crystal; space group; system; method; remark; result
amorphous zinc gallium tin oxide (Ga/(Zn+Ga+Sn) = 0.19, Sn/(Zn+Ga+Sn) = 0.13); -; -; ML-r2SCAN+rVV10; a learned potential made the glass; Young's modulus E 102 GPa
In6Be3Ge2Te12Se3; P-3m1, #164; indium interstitial, in the growth that favours it most; ML-r2SCAN+rVV10 with HSE06 band edges; further charges may be stable; defect formation enthalpy with the Fermi energy at midgap 1.0 eV
stack of two KP2S4(SH) monolayers; -; -; ML-r2SCAN+rVV10; this method failed a lab check; W_sep 0.22 J m-2
BAs(110)–ZrNi interface; -; -; ML-r2SCAN with HSE06 band edges; this method failed a lab check; Schottky barrier to the conduction band 1.4 eV
amorphous Y81Al13Zr6 oxide; -; -; ML-r2SCAN+rVV10; a learned potential made the glass; Young's modulus E 116 GPa
magnesium aluminum silver antimonide (Mg2AlAgSb2); P63/mcm, #193; (11-20)-oriented surface; ML-RPBE; -; DFT-RPBE adsorption energy E_ads of H -0.1 eV
amorphous SiO2/HfO2 with a mixed-oxide dipole layer (75% Al, 25% Tl); -; -; ML-r²SCAN; "a learned potential made the glass; this method failed a lab check; the HfO2 is largely crystalline"; V_t shift -0.31 V
BaCd4SbICl18; C2/m; -; ML-r2SCAN+rVV10; -; hole effective mass m_p* 8 m0
ordered Hf0.875Zr0.125O2; P-1, #2; tungsten substitutional on zirconium; ML-r2SCAN with HSE06 band edges; further charges may be stable; acceptor ionization energy (0/−) 4.5 eV
V2ZnO2F8; P-1, #2; neutral vacant oxygen site, O-rich; ML-r²SCAN; -; energy of formation 3.3 eV
SnHAsO4; P21/c, #14; -; ML-r2SCAN and r2SCAN+rVV10; -; low-frequency dielectric constant 14
amorphous silicon tantalum oxide (Si0.82Ta0.18O2.09); -; -; an ML model of a learned potential; -; mass density 3.1 g/cm3
C11H24N2O4; P1, #1; hydrogen vacancy (Va_H) diffusion, ion charge: 2, path: the easiest; ML-r2SCAN on a learned potential's paths; -; barrier height for migration 0.5 eV
bismuth beryllium oxide (BiBeO4); Cmmm, #65; (010)-oriented surface; ML-r2SCAN+rVV10; -; ionization potential (IP) 7.9 eV
intermetallic TiCoRhIr; Ibca, #73; -; ML-r²SCAN; -; plasma frequency ω_p 4.3 eV
amorphous Te-Se-Ge (33 at.% Se and 15 at.% Ge, balance Te); -; -; ML-r2SCAN+rVV10; a learned potential made the glass; mass density 5.1 g/cm3